an ML model of a dielectric-dependent hybrid + spin-orbit coupling gives NaTaO3/Sr0.5Pb0.5Zr0.5Ti0.5O3 on CaTiO3(001) (remark: this method failed a lab check) a VBO (NaTaO₃ relative to Sr₀.₅Pb₀.₅Zr₀.₅Ti₀.₅O₃) of -1.62 eV.
an ML model of a dielectric-dependent hybrid + spin-orbit coupling predicts that NaTaO3/PbHfO3 on SrTiO3(001) (remark: this method failed a lab check) has a VBO (NaTaO₃ relative to PbHfO₃) of -1.13 eV.